Surrogate-model predictions

With ML-predicted r²SCAN+rVV10, we obtain for I-43d Cu15Si4(110) on Im-3m W(110) a work of separation of 4.22 J/m².

With ML-predicted r²SCAN+rVV10, we obtain for Fm-3m Pt(111) on P63/mmc WS2(0001) (remark: this method failed a lab check: work of separation) a work of separation of 1 J/m².

Calculations on Au(001) in contact with FeB-type TiB(101) with ML-predicted r²SCAN+rVV10 (remark: this method has passed no lab check, and failed one on pairs that react) yield a work of separation of 3.12 J/m².

With ML-predicted r²SCAN+rVV10, we obtain for P-3m1 MgI2(01-11)/Immm CsO(010) a work of separation of 0.57 J/m².

Calculations on Pm-3n V3Ge(110)/P6/mmm HfB2(0001) with ML-predicted r²SCAN+rVV10 yield a work of separation of 6.38 J/m².

Calculations on I-42d CdSnAs2(100)/I4/m Ba2CaWO6(110) with ML-predicted r²SCAN+rVV10 yield a work of separation of 0.61 J/m².

With ML-predicted r²SCAN+rVV10, we obtain for P21/c Ca3WO6(010) on I-42m Cu2ZnGeSe4(001) a work of separation of 0.78 J/m².

With ML-predicted r²SCAN+rVV10, we obtain for P4_2/mnm IrO2(101)/Pm-3m Ti3AlN(100) a work of separation of 4.83 J/m².

With ML-predicted r²SCAN+rVV10, we obtain for Pm-3m Cu3Au(111)/P4/nmm SnO(001) (remark: this method failed a lab check: work of separation) a work of separation of 1.22 J/m².

With ML-predicted r²SCAN+rVV10, we obtain for Pnma Pd3B(010)/Fm-3m NiSi2(111) a work of separation of 3.07 J/m².

With ML-predicted r²SCAN+rVV10, we obtain for Pm-3m YMg(100)/Fm-3m RbI(110) (remark: this method failed a lab check: work of separation) a work of separation of 0.42 J/m².

Calculations on Au(111) in contact with molybdenum disilicide-type WSi2(110) with ML-predicted r²SCAN+rVV10 (remark: this method has passed no lab check, and failed one on pairs that react) yield a work of separation of 2.6 J/m².

Calculations on Fm-3m Cu(100)/Fm-3m PtSn2(111) with ML-predicted r²SCAN+rVV10 yield a work of separation of 1.9 J/m².

With ML-predicted r²SCAN+rVV10, we obtain for I-42m V3S(100)/P4/nmm BiOI(001) (remark: this method failed a lab check: work of separation) a work of separation of 0.92 J/m².

With ML-predicted r²SCAN+rVV10, we obtain for Fd-3m TiW(100) [bcc (100)]/Fm-3m Ac(100) a work of separation of 2.05 J/m².

Calculations on P6/mmm LaGa2(0001) on P4/mmm FeNi(101) with ML-predicted r²SCAN+rVV10 yield a work of separation of 3.36 J/m².

With ML-predicted r²SCAN+rVV10, we obtain for Fm-3m HfN(100)/F-43m BP(100) (remark: this method failed a lab check: work of separation) a work of separation of 3.03 J/m².

Calculations on Fm-3m Co2FeAl(110)/Pm-3m YB6(110) with ML-predicted r²SCAN+rVV10 yield a work of separation of 3.54 J/m².

Calculations on P6_422 TaSi2(10-10)/Pbam Y4C5(010) with ML-predicted r²SCAN+rVV10 yield a work of separation of 3.65 J/m².

With ML-predicted r²SCAN+rVV10, we obtain for I4/mmm Pt2Si(112) on Pnma K2SO4(100) (remark: this method failed a lab check: work of separation) a work of separation of 0.34 J/m².

With ML-predicted r²SCAN+rVV10, we obtain for Pmmn RuB2(100)/I-42m V3S(101) a work of separation of 3.7 J/m².

With ML-predicted r²SCAN+rVV10, we obtain for Pm-3m MgAg(110)/P4_2/m PdS(101) (remark: this method failed a lab check: work of separation) a work of separation of 1.99 J/m².

With ML-predicted r²SCAN+rVV10, we obtain for P-6m2 LiPd(10-10)/P6_3/mcm Y5Si3(10-10) a work of separation of 3.04 J/m².

Calculations on P63/mcm Hf5Ge3(10-10) on Fd-3m LaPt2(110) with ML-predicted r²SCAN+rVV10 yield a work of separation of 3.5 J/m².

Calculations on Pm-3m ScPd3(110)/I-4 Zr3Te(110) with ML-predicted r²SCAN+rVV10 yield a work of separation of 4.56 J/m².

Calculations on I4/mcm Ir3Si(001)/P-31m PbSb2O6(10-12) with ML-predicted r²SCAN+rVV10 (remark: this method failed a lab check: work of separation) yield a work of separation of 2.3 J/m².

Calculations on P42/mnm SnO2(100) on Pa-3 PtP2(110) with ML-predicted r²SCAN+rVV10 yield a work of separation of 2.08 J/m².

With ML-predicted r²SCAN+rVV10, we obtain for Pm-3m ScPd3(100) on Cmcm NiB(111) a work of separation of 3.6 J/m².

With ML-predicted r²SCAN+rVV10, we obtain for Pm-3m TaIr3(110)/Im-3m Mo(111) a work of separation of 5.96 J/m².

Calculations on F-43m GaAs(111)B/F-43m BeTe(111)B with ML-predicted r²SCAN+rVV10 yield a work of separation of 0.97 J/m².

Calculations on Ni(001) in contact with rock salt-type VN(110) with ML-predicted r²SCAN+rVV10 (remark: this method has passed no lab check, and failed one on pairs that react) yield a work of separation of 4.34 J/m².

With ML-predicted r²SCAN+rVV10, we obtain for Fm-3m Yb(100) on Fm-3m Al(100) a work of separation of 1.94 J/m².